Properties predicted by machine learning for real and hypothetical materials (not calculations)

Within ML-r²SCAN, Ca2MgBeGe2F8 (space group P63/mmc) is found to have a predicted electronic band gap of 2.37 eV.
a (10-1)-oriented Ca2Mn3O8 surface (space group C2/m) (from the bulk band edges) was studied in ML-r²SCAN+U, where its valence band maximum below the vacuum level equals 6.47 eV.
Within ML-r²SCAN+rVV10, amorphous 61SiO2–26ZrO2–13HfO2 (mol%) (remark: a learned potential made the glass) is found to have an elastic modulus of 79 GPa.
a cubic FeNi3(110)/α-CaF2(110) Schottky contact was studied in ML-r²SCAN+rVV10 with HSE06 band edges (remark: this method failed a lab check), where its Schottky barrier height for electrons equals 3.08 eV.
Within ML-r²SCAN, the Al2O3–crystalline Nb3TaC4 interface (remark: a learned potential made the glass) is found to have an unrelaxed interfacial separation energy per unit area of 1.23 J m⁻².
Within ML-HSE06+SOC, GaAs0.3125P0.6875/In0.1875Al0.8125As on GaAs(110) (remark: this method failed a lab check) is found to have a conduction-band edge of In0.1875Al0.8125As above that of GaAs0.3125P0.6875 of -0.08 eV.
Within ML-r²SCAN with HSE06 band edges, a Ta antisite on the Sr site (Ta(Sr)) in SrTa2O6 (strontium metatantalate) (space group P-31m) (remark: further charges may be stable) is found to have a (+1/0) charge transition level above the VBM of 4.87 eV.
Within ML-r²SCAN, YCu3Ni6SnRh2 (space group F-43m) is found to have an elastic shear modulus of 63 GPa.
Pt on the Ta site (Pt(Ta)) in LuBi3Ta12O36 (space group Cm) was studied in ML-r²SCAN with HSE06 band edges (remark: further charges may be stable), where its (+1/0) charge transition level above the VBM equals 0.82 eV.
Within ML-r²SCAN+rVV10, ML GaS contacted by Bi(0001) is found to have an unrelaxed separation energy per unit area of 0.21 J m⁻².
a (113)-oriented C6H14N8O2 surface (space group Cccm) (from the bulk band edges) was studied in ML-HSE06, where its valence band maximum below the vacuum level equals 7.01 eV.
amorphous 80WO3–20GeO2 (mol%) was studied in ML-r²SCAN+rVV10 (remark: a learned potential made the glass), where its material density equals 5.10 g/cm³.